ML-r²SCAN+U predicts that Ca₇Mo₁₆YO₄₈ (space group No. 1) has a Young's modulus of elasticity of 108 GPa.